Estimates from a network trained on simulations for known or invented materials.

ML-r2SCAN+rVV10 predicts that Cd(0001) on a Zr-ended SrZrO3(010) substrate (remark: this method failed a lab check) has a work of separation of 0.67 J/m². ML-hybrid DFT (HSE06) predicts that amorphous Ga29Se50S21 (remark: a learned potential made the glass) has a predicted gap without tail states of 2.08 eV. ML-r2SCAN+rVV10 gives the ZrSiSe–monolayer BiOCl interface a unrelaxed work of separation of 0.22 J/m². ML-DFT (r2SCAN) gives YOF (space group Pnma) a static permittivity of 12.5. ML-DFT (r2SCAN) gives GaSi2Bi4Ir3 (space group I-4m2) an energy of formation of -0.15 eV per atom. ML-r2SCAN+rVV10 predicts that K6Ca2Ce3MgSe12 (space group P2/m) has a mean electron mass of 48 electron masses. ML-DFT (r2SCAN) gives La6RuAg2 (space group P21/c) a bulk modulus of 34.7 GPa. ML-DFT (r2SCAN) predicts that amorphous La75P25 oxide (remark: a learned potential made the glass) has a static dielectric constant of 19.7. ML-r2SCAN with hybrid band edges gives monolayer MoS2 covered by a-La0.7Er0.3O1.5 (remark: a learned potential made the glass; this method failed a lab check; 4f levels left out) an electron barrier of 3.67 eV. an ML model of the study of a defect (r2SCAN+rVV10, against HSE06's band edges, with one trapped carrier's self-interaction removed) gives sodium incorporated on the potassium sublattice in K3TaSe4 (space group Pnma) (remark: further charges may be stable) a defect's formation energy in mid-gap, under the growth that favours it of 0.13 eV. ML-HSE06 + spin-orbit coupling predicts that the interface of In0.5625Al0.4375As0.1875P0.8125 with Hg0.1875Cd0.8125S0.6875Se0.3125 on InP(001) (remark: this method failed a lab check) has a hole barrier from the first layer into the second of 0.50 eV. ML-DFT (r2SCAN) predicts that Ba3ReN4 (space group Pmn21) has a predicted band gap of 0.00 eV. ML-r2SCAN+rVV10 gives amorphous Nb90Sn7Ti3 oxide (remark: a learned potential made the glass) a density of 4.26 g/cm³. ML-HSE06 + spin-orbit coupling predicts that the interface of InGaSb (In content 50%) with Al0.625Ga0.375As0.5625Sb0.4375 on In0.875Al0.125As(001) (remark: this method failed a lab check) has a hole barrier from the first layer into the second of 0.71 eV. ML-hybrid DFT (HSE06) predicts that GeF4 (space group I4/mmm) has a predicted band gap of 6.25 eV. ML-hybrid DFT (HSE06) predicts that BeGaBi3O7 (space group P63cm) has a predicted band gap of 3.19 eV. ML-DFT (r2SCAN) gives Cu2CaSiTeS3 (space group Cm) (remark: without LO-TO splitting) a top optical phonon of 493 cm⁻¹. ML-r2SCAN+rVV10 with HSE06 band edges gives I41md NbP(001) on top of Fm-3m Rb2Te(111) (remark: this method failed a lab check) an electron barrier of -0.12 eV. ML-r2SCAN with HSE06 band edges predicts that the TiGe2/AlN(10-10) contact (remark: this method failed a lab check) has an electron barrier of 2.27 eV. ML-DFT (r2SCAN) gives CaNiIrB2 (space group P-6m2) a plasma frequency of 4.17 eV. ML-r2SCAN+rVV10 predicts that Zn0.5Sr0.35B0.15O1.075 glass (remark: a learned potential made the glass) has a formation energy of -2.30 eV/atom. ML-DFT (r2SCAN) gives the (0001) surface of AuGaZrO4 (space group P31m) (from the bulk band edges) an ionization potential of 5.63 eV. ML-DFT (r2SCAN) gives TlH2Cl3 (space group C2/c) a mean electron mass of 0.71 electron masses. ML-r2SCAN+rVV10 gives a film of Fd-3m ZrW2(111) on P63mc AlN(10-10) (remark: this method failed a lab check) a work of separation of 3.39 J/m². ML-DFT (r2SCAN) gives La2RuAuC (space group P4/mmm) an energy of formation of -0.54 eV per atom. ML-r2SCAN+rVV10 with HSE06 band edges gives a P-3m1 Er2S2Te(01-11)/P42/mnm SnO2(101) heterostructure (remark: 4f levels left out) a valence offset (film less substrate) of 2.99 eV. ML-DFT (r2SCAN) predicts that the (0001) surface of RbMo9 (space group P63/mmc) has an adsorption energy of F by r2SCAN of -1.51 eV. ML-DFT (r2SCAN) gives Ga and In on each other's sites in InOs6Ga5 (space group Cmmm) (charge: 0) an energy to exchange two nearby atoms of -0.26 eV. ML-DFT (r2SCAN) predicts that LaFeIr6 (space group P4/mmm) has an energy of formation of -0.20 eV per atom. ML-r2SCAN+rVV10 gives Zn0.53Ga0.25Si0.13In0.09O1.3 glass (remark: a learned potential made the glass) a formation energy of -1.94 eV/atom. ML-DFT (r2SCAN) gives a neutral missing oxygen atom in YCe2O3 (space group C2/m) (O-rich) a defect formation energy of 6.69 eV. ML-HSE06 + spin-orbit coupling predicts that the interface of GaSb with GaPSb (Sb content 93.75%) on GaAs0.25Sb0.75(110) (remark: this method failed a lab check) has an electron barrier from the first layer into the second of -0.03 eV.